According to ML-r2SCAN+rVV10, amorphous Si:H (81 at.% Si and 19 at.% H, 1.807 g/cm3) (remark: a learned potential made the glass) has a modulus of elasticity in tension of 64 GPa. At the ML-r2SCAN+rVV10 level, amorphous Ge–Ba–O (27.3 at.% Ge, 9.1 at.% Ba and 63.6 at.% O) (remark: a learned potential made the glass) shows a modulus of elasticity in tension of 52.2 GPa. According to ML-r2SCAN+rVV10, amorphous In–Sn–Al–Si–O (24.5 at.% In, 6.1 at.% Sn, 5.4 at.% Al, 2.3 at.% Si and 61.7 at.% O) (remark: a learned potential made the glass) has a modulus of elasticity in tension of 112 GPa. At the ML-r2SCAN+rVV10 level, amorphous Si–Al–B–O–N (26.9 at.% Si, 5.5 at.% Al, 4.4 at.% B, 51.8 at.% O and 11.4 at.% N) (remark: a learned potential made the glass) shows a modulus of elasticity in tension of 90 GPa.